Surrogate-model predictions for materials that may not exist

| Formula | Symmetry | Functional | Square root of the mean-square Fermi velocity [×10⁵ m/s] |
|---|---|---|---|
| ordered Sr0.5Ba1.5Au | #26 | ML-r²SCAN | 2.54 |
| ZrNiPd8Rh | Fmm2 | ML-r²SCAN | 3.03 |
| Zn3Sc3O | #227 | ML-r²SCAN | 2.00 |
| Ir5La3 | #43 | ML-r²SCAN | 2.26 |
| ZnAu6Pd | #139 | ML-r²SCAN | 10.6 |
| Cu4Fe6InAl4Sc2 | #164 | ML-r²SCAN | 2.90 |
| La8CoRhNi2 | P-3m1 | ML-r²SCAN | 3.28 |
| Al2PdAgSc4 | #166 | ML-r²SCAN | 4.13 |